Machine-learning estimates, not calculations

Task: estimate the ML-estimated r2SCAN+rVV10 result for the cubic ZrRh3(111)/β′-NbRu(110) interface.
Answer: ideal work of separation 5.03 J m-2

Q: What does ML-estimated r2SCAN+rVV10 give for the WC-type MoP(0001)/tetragonal CuInS2(101) interface (remark: this method failed a lab check: work of separation)?
A: The ideal work of separation is 3.25 J m-2.

Q: What does ML-estimated r2SCAN+rVV10 give for P63/mcm Zr5Si3(10-10) on Pm-3m CoGa(110)?
A: The ideal work of separation is 3.74 J m-2.

Task: estimate the ML-estimated r2SCAN+rVV10 result for I4/mmm La2O2Te(103) on R-3m RbYS2(10-14).
Answer: ideal work of separation 1.05 J m-2

Q: What does ML-estimated r2SCAN+rVV10 give for the rutile IrO2(110)/hexagonal Sr(0001) interface?
A: The ideal work of separation is 3.81 J m-2.

Task: estimate the ML-estimated r2SCAN+rVV10 result for the tetragonal MnIr(101)/cubic TaIr3(100) interface.
Answer: ideal work of separation 5.27 J m-2

Q: What does ML-estimated r2SCAN+rVV10 give for the marcasite-type CuSe2(010)/orthorhombic PtGe(011) interface?
A: The ideal work of separation is 0.72 J m-2.

Q: What does ML-estimated r2SCAN+rVV10 give for the β-W(110)/monoclinic Zn3Mo2O9(001) interface (remark: this method failed a lab check: work of separation)?
A: The ideal work of separation is 2.58 J m-2.

Q: What does ML-estimated r2SCAN+rVV10 give for the tetragonal Cu2CdSiTe4(110)/chalcopyrite CuAlTe2(110) interface?
A: The ideal work of separation is 0.76 J m-2.

Task: estimate the ML-estimated r2SCAN+rVV10 result for Pnnm Ti2Se(010) on Pm-3m SrMg(100).
Answer: ideal work of separation 1.76 J m-2

Task: estimate the ML-estimated r2SCAN+rVV10 result for the orthorhombic CaAg(001)/hexagonal WC(10-11) interface.
Answer: ideal work of separation 2.43 J m-2

Q: What does ML-estimated r2SCAN+rVV10 give for the tetragonal YB4(001)/tetragonal Nb4N5(001) interface?
A: The ideal work of separation is 2.76 J m-2.

Q: What does ML-estimated r2SCAN+rVV10 give for Fm-3m LuS(100) on R-3m Ba2NF(10-14) (remark: this method failed a lab check: work of separation)?
A: The ideal work of separation is 0.8 J m-2.

Task: estimate the ML-estimated r2SCAN+rVV10 result for Pnma Ru4Si3(001) on I4/mmm BaO2(001) (remark: this method failed a lab check: work of separation).
Answer: ideal work of separation 1.71 J m-2

Q: What does ML-estimated r2SCAN+rVV10 give for the L21 Co2MnAl(111)/orthorhombic PtSi(101) interface?
A: The ideal work of separation is 3.96 J m-2.

Task: estimate the ML-estimated r2SCAN+rVV10 result for the NaCl-type ThGe(100)/NaCl-type LuN(100) interface (remark: this method failed a lab check: work of separation).
Answer: ideal work of separation 1.01 J m-2

Task: estimate the ML-estimated r2SCAN+rVV10 result for the trigonal GaPO4(10-12)/cubic ErAuSn(110) interface.
Answer: ideal work of separation 2.15 J m-2

Task: estimate the ML-estimated r2SCAN+rVV10 result for the cubic PdCu3(110)/hexagonal Ho(10-11) interface.
Answer: ideal work of separation 3.69 J m-2

Q: What does ML-estimated r2SCAN+rVV10 give for Rh(001)/LiCl(001) (remark: this method failed a lab check: a work of adhesion's change between two substrates)?
A: The ideal work of separation is 0.64 J m-2.

Task: estimate the ML-estimated r2SCAN+rVV10 result for the tetragonal Mo5Si3(110)/hexagonal SrPd5(0001) interface.
Answer: ideal work of separation 4.16 J m-2

Q: What does ML-estimated r2SCAN+rVV10 give for the tetragonal TiAl3(101)/rock-salt KF(100) interface (remark: this method failed a lab check: work of separation)?
A: The ideal work of separation is 0.53 J m-2.

Q: What does ML-estimated r2SCAN+rVV10 give for the cubic MgAu(100)/cubic LaRh2(111) interface?
A: The ideal work of separation is 2.42 J m-2.

Task: estimate the ML-estimated r2SCAN+rVV10 result for the sulvanite-type Cu3TaTe4(100)/tetragonal AlGaAs2(100) [zincblende (110)] interface.
Answer: ideal work of separation 0.5 J m-2

Task: estimate the ML-estimated r2SCAN+rVV10 result for the trigonal Ta2C(10-10)/tetragonal Ti5Te4(110) interface.
Answer: ideal work of separation 2.14 J m-2

Task: estimate the ML-estimated r2SCAN+rVV10 result for the cubic TmMg(110)/cubic CoSi2(110) interface.
Answer: ideal work of separation 3.83 J m-2

Task: estimate the ML-estimated r2SCAN+rVV10 result for the cubic BaMoO3(100)/hexagonal Nb2GaC(0001) interface.
Answer: ideal work of separation 3.7 J m-2

Task: estimate the ML-estimated r2SCAN+rVV10 result for C2/m NbTe2(20-1) on I4/mcm Ni2B(211).
Answer: ideal work of separation 1.34 J m-2

Q: What does ML-estimated r2SCAN+rVV10 give for the TiSi2(111) [Fddd]/hexagonal Pt2B(0001) interface?
A: The ideal work of separation is 3.26 J m-2.

Q: What does ML-estimated r2SCAN+rVV10 give for TiN(001)/RuB2(210) (remark: this method has passed no lab check, and failed one on pairs that react)?
A: The ideal work of separation is 1.85 J m-2.

Task: estimate the ML-estimated r2SCAN+rVV10 result for the kagome CoSn(0001)/B2 TbMg(100) interface.
Answer: ideal work of separation 3.39 J m-2

Q: What does ML-estimated r2SCAN+rVV10 give for the rhombohedral Ga2O3(0001)/trigonal Sm2O2S(0001) interface?
A: The ideal work of separation is 1.34 J m-2.

Task: estimate the ML-estimated r2SCAN+rVV10 result for the tetragonal TiGa3(112)/orthorhombic Ca2Sn(001) interface (remark: this method failed a lab check: work of separation).
Answer: ideal work of separation 1.51 J m-2